Machine-learning estimates, not calculations

With estimated HSE06 hybrid DFT, we obtain for the Ga_O–Sn_Ge pair in argutite (GeO2) a binding energy of the complex for Fermi energy at the valence band edge (isolated defects minus complex) of 0.01 eV.
Calculations on the I_O–Sr_Hf pair in monoclinic HfO2 in P21/c with ML-predicted HSE06 hybrid DFT (remark: shallow levels aren't counted) yield a (+/-) thermodynamic transition level above the valence band edge of 1.75 eV.
With surrogate HSE06 hybrid DFT, we obtain for the B_Ca–F_i pair in fluorite CaF2 a binding energy of the complex for (B_Ca–F_i)^{2+} from B_Ca^{2+} + F_i^{0} (isolated defects minus complex) of 0.76 eV.
With ML-predicted r2SCAN meta-GGA, we obtain for interstitial vanadium diffusion in α-quartz SiO2 (q=+3) a migration barrier of 0.65 eV.
With ML-HSE06 hybrid DFT, we obtain for the Al_Sc–S_O pair in bixbyite Sc2O3 (remark: shallow levels aren't counted) a (4+/2+) thermodynamic transition level above the valence band edge of 1.55 eV.
With ML-predicted r2SCAN meta-GGA, we obtain for Mn_i migration in orthorhombic Si2N2O (q=0) a migration barrier of 0.33 eV.
With ML-HSE06 hybrid DFT, we obtain for the Cr_Si–Li_i pair in diamond cubic Si a binding energy of the complex for (Cr_Si–Li_i)^{2+} from Cr_Si^{+} + Li_i^{+} (isolated defects minus complex) of -0.12 eV.
With surrogate HSE06 hybrid DFT, we obtain for the F_N–Y_B pair in hexagonal BN (remark: shallow levels aren't counted) a (-/2-) thermodynamic transition level below the conduction band edge of 0.52 eV.
With estimated HSE06 hybrid DFT, we obtain for Si on N's site next to interstitial vanadium (V, which isn't a vacancy) in wurtzite AlN in P63mc a binding energy of the complex for neutral defects (isolated defects minus complex) of 3.29 eV.
Calculations on Cl on O's site next to Se on O's site in alpha-Al2O3 in R-3c with surrogate HSE06 hybrid DFT (remark: shallow levels aren't counted) yield a (4+/3+) thermodynamic transition level above the valence band edge of 0.05 eV.
With estimated HSE06 hybrid DFT, we obtain for the In_Sn–Ti_Sn pair in rutile SnO2 a binding energy of the complex for (In_Sn–Ti_Sn)^{+} from In_Sn^{0} + Ti_Sn^{+} (isolated defects minus complex) of 0.62 eV.
Calculations on the Sc_Zr–Cl_i pair in monoclinic ZrO2 with ML-HSE06 hybrid DFT yield a binding energy of the complex for (Sc_Zr–Cl_i)^{2-} from Sc_Zr^{-} + Cl_i^{-} (isolated defects minus complex) of 0.17 eV.
With surrogate HSE06 hybrid DFT, we obtain for the Sb_Si–Sc_Si pair in β-Si3N4 in P63/m a binding energy of the complex for (Sb_Si–Sc_Si)^{0} from Sb_Si^{+} + Sc_Si^{-} (isolated defects minus complex) of 0.59 eV.
Calculations on the Cl_O–Ga_O pair in α-SnO with surrogate HSE06 hybrid DFT yield a binding energy of the complex for (Cl_O–Ga_O)^{0} from Cl_O^{+} + Ga_O^{-} (isolated defects minus complex) of 0.55 eV.
With ML-estimated HSE06 hybrid DFT, we obtain for vanadium incorporated on the silicon sublattice neighboring a manganese interstitial defect in 4H-SiC a binding energy of the complex for (vanadium_Si–Mn_i)^{2+} from vanadium_Si^{0} + Mn_i^{2+} (isolated defects minus complex) of 1.23 eV.
Calculations on the Cd_Zn–K_i pair in zinc-blende ZnSe in F-43m with ML-predicted HSE06 hybrid DFT yield a binding energy of the complex for neutral defects (isolated defects minus complex) of 0.13 eV.
Calculations on the Co_i–Cu_i pair in wurtzite GaN with surrogate HSE06 hybrid DFT yield a binding energy of the complex for Fermi energy at the conduction band edge (isolated defects minus complex) of 1.14 eV.
Calculations on the Br_Ge–K_i pair in diamond-cubic Ge in Fd-3m with ML-HSE06 hybrid DFT yield a binding energy of the complex for (Br_Ge–K_i)^{0} from Br_Ge^{0} + K_i^{+} + e⁻ (isolated defects minus complex) of 0.8 eV.
Calculations on the Mg_Zn–N_O pair in wurtzite ZnO with ML-predicted HSE06 hybrid DFT yield a binding energy of the complex for (Mg_Zn–N_O)^{-} from Mg_Zn^{0} + N_O^{-} (isolated defects minus complex) of -0.16 eV.
With ML-estimated r2SCAN meta-GGA, we obtain for Sc_i migration in ordered zinc-blende In0.5Ga0.5As (q=+3) a migration barrier of 1.28 eV.
With ML-predicted HSE06 hybrid DFT, we obtain for the Ge_In–Cu_i pair in cubic In2O3 (remark: shallow levels aren't counted) a (3+/2+) thermodynamic transition level above the valence band edge of 1.11 eV.
Calculations on the La_Zn–Sr_Zn pair in sphalerite ZnTe with ML-predicted HSE06 hybrid DFT yield a binding energy of the complex for (La_Zn–Sr_Zn)^{+} from La_Zn^{+} + Sr_Zn^{0} (isolated defects minus complex) of -0.02 eV.
Calculations on the Sc_Ga–H_i pair in β-Ga2O3 with estimated HSE06 hybrid DFT yield a binding energy of the complex for (Sc_Ga–H_i)^{+} from Sc_Ga^{0} + H_i^{+} (isolated defects minus complex) of 0.09 eV.
With surrogate r2SCAN meta-GGA, we obtain for Ni_i migration in zinc-blende GaAs (q=+2) a migration barrier of 0.66 eV.
With ML-predicted HSE06 hybrid DFT, we obtain for Ge on Zr's site next to a vacancy of Zr in HfZrO4 in Pc (an ordered alloy) a binding energy of the complex for (Ge_Zr–V_Zr)^{6-} from Ge_Zr^{2-} + V_Zr^{4-} (isolated defects minus complex) of -0.65 eV.
Calculations on the Be_Ti–Li_i pair in anatase TiO2 in I41/amd with ML-HSE06 hybrid DFT yield a binding energy of the complex for (Be_Ti–Li_i)^{+} from Be_Ti^{0} + Li_i^{+} (isolated defects minus complex) of 0.71 eV.
With ML-predicted HSE06 hybrid DFT, we obtain for the C_O–Na_Mg pair in MgO in Fm-3m (remark: shallow levels aren't counted) a (-/2-) thermodynamic transition level below the conduction band edge of 2.4 eV.
With ML-estimated HSE06 hybrid DFT, we obtain for Cd on B's site next to Li on B's site in cubic BAs in F-43m a binding energy of the complex for (Cd_B–Li_B)^{-} from Cd_B^{0} + Li_B^{-} (isolated defects minus complex) of 0.59 eV.
Calculations on S migration by the interstitial mechanism in CdTe in F-43m (zinc-blende, charge 0) with estimated r2SCAN meta-GGA yield a migration barrier of 0.63 eV.